Q: What does ML-r2SCAN meta-GGA give for monoclinic TaMn₃Al₃Co₆Pt₁₈ (#4)?
A: The α_V/3 at 300 K is 9.9 ppm/K.

Q: What does ML-r2SCAN+rVV10 give for Pnma PtSi(101) on P42/mnm V8N(100) (remark: this method failed a lab check)?
A: The interfacial work of separation is 4.53 J m⁻².